Estimates, from a fitted model

# ML-estimated modulus of rigidity [GPa]; ML-estimated highest optical mode frequency [cm-1]; ML-estimated enthalpy of formation from the elements [eV/atom]; ML-estimated heat conductivity [W/mK]; ML-estimated melting temperature T_m [K]
GaDyP₂ | 38.2 350 -1.02 4.5 1623
Cu₂Ga₀.₀₁Sn₀.₉₉O₃ | 32.8 690 -1.15 3.8 1271
Ni₂Tm₂Ge | 42.0 248 -0.71 17 1513
MgP₂ | 24.9 480 -0.53 7.2 1277
Bi₂Ni | 20.3 179 -0.02 18 821
LiTa6Fe4F39 | 14.5 758 -3.14 1.3 762
TbNi4Co0.83Fe0.17 | 66 297 -0.30 29 1594
Cu₅H₁₂S₆N₁₀ | 10.0 2692 0.08 2.3 465